Note: every value here is a machine-learned estimate of the named method's result; none was calculated or measured. Some random noise has been added.

The table lists the ML-predicted r2SCAN interface segregation energy for interstitial Zr at the interface between Pd2Si and SiGe(110) (remark: an idealized interface) as about -2.7 eV.
The table lists the ML-predicted r2SCAN solute segregation energy (energy with the dopant at its preferred interface site less that with it in the semiconductor) for the Sn_Ge substitutional defect at the Ge(110) face beneath a layer of Ni3Ge (Cu3Au type) (remark: an idealized interface) as about -0.5 eV.
ML-predicted r2SCAN | an interstitial Mn atom where ZrW2 meets Si(111) (remark: an idealized interface) | interfacial segregation energy | about -2.59 eV
Within ML-predicted r2SCAN, the best-site segregation energy (interface minus semiconductor interior) for Ir2Si (Co2Si type) on SiGe(001) with S substituting for Si at the interface (remark: an idealized interface) comes to -1.29 eV.
Estimated segregation energy (best interface site versus semiconductor bulk, negative values favour pile-up) for an interstitial Fe atom at the Ge(110) face beneath a layer of ScSi (remark: an idealized interface) (ML-predicted r2SCAN): -2.6 eV.
The ML-predicted r2SCAN prediction for the interfacial segregation energy (energy at the preferred interface site, taking the semiconductor interior as zero) of PtZn on Si(001) with S substituting for Si at the interface (remark: an idealized interface) is -2.5 eV.
Within the ML-predicted r2SCAN approximation, the bulk-to-interface segregation energy for an interface between Cd (hcp) and Si(111) containing Mg on the Si sublattice (remark: an idealized interface) takes the value -1.48 eV.
With ML-predicted r2SCAN, the bulk-to-interface segregation energy for the Pb (fcc)/Si(111) heterointerface hosting interstitial Hf (remark: an idealized interface) is about -1.99 eV.
The short answer is that the ML-predicted r2SCAN segregation energy per atom (most stable interface position minus a position inside the semiconductor) for substitutional Te at the interface that Ge(001) forms with HfGe2 (remark: an idealized interface) is -2.87 eV.
Within ML-predicted r2SCAN, the segregation energy (negative when the best interface site is more stable than a site inside the semiconductor) for the Ir/Si(110) interface with Sb occupying one Si site (remark: an idealized interface) comes to about -0.8 eV.
The interfacial segregation energy (energy at the preferred interface site, taking the semiconductor interior as zero) that ML-predicted r2SCAN assigns to the S-on-Si substitution at the interface of Si(001) with an overlayer of RhGa (remark: an idealized interface) is -2.53 eV.
In the ML-predicted r2SCAN description of the SrGe/Si(110) heterointerface hosting Al at an interstitial site (remark: an idealized interface), the segregation energy (energy change on moving the dopant from inside the semiconductor to its most stable interface site) is about -2.8 eV.
The ML-predicted r2SCAN number for the interfacial dopant segregation energy of the Mn interstitial at the buried interface of RhSi (FeSi type)-covered Si(001) (remark: an idealized interface) is about -1.74 eV.
In this work, the bulk-to-interface transfer energy (dopant energy at the best interface site minus that in the semiconductor) for the Li interstitial at the SiGe(001) face beneath a layer of FeB4 (remark: an idealized interface) at the ML-predicted r2SCAN level is about -0.81 eV.
For one Cu atom in an interstitial position at the interface between ZrMo2 (relaxed from COD 1522745) and Si(110) (remark: an idealized interface), the ML-predicted r2SCAN bulk-to-interface segregation energy is about -2.0 eV.
